Estimates, from a fitted model

The ML-estimated volume per atom of U₀.₉₆Te₀.₀₄H₃O₄ is on the order of 11.61 Å³.